Au, isolated Mn impurity by ML-DFT (r2SCAN) -> solution energy referenced to the solute's elemental chemical potential -0.88 eV
Cu, isolated Ba impurity by ML-DFT (r2SCAN) -> solution energy referenced to the solute's elemental chemical potential 4.31 eV